Estimates, from a fitted model

# ML-estimated refractive index; ML-estimated volume per atom [Å³]
Cd5Fe3O9F: 2.3 12.15
rubidium arsenate: 1.6 19.77
KTl3FeBr6: 2.0 32.2
Cs3Tm2Nb5Co3O20: 2.1 14.39
NH4HgF3: 1.6 10.21
Zn(OBr)2: 1.9 21.0
Cs8HgPb2I14: 1.9 49.2
calcium phosphide: 2.7 27.0
BaSr2Ti3Te3Se6: 3.3 26.9
Cs2NiCl4: 1.6 32.9
CaZrGe2O7: 1.8 13.15
LiTiGaO4 (Pbcm, #57): 2.1 10.13
Cu2SeO3Br2: 2.1 18.53
BiH6Au3C6N6O3: 2.0 14.03
LiNaPrNO5: 1.7 11.60
RhBrO: 2.8 18.21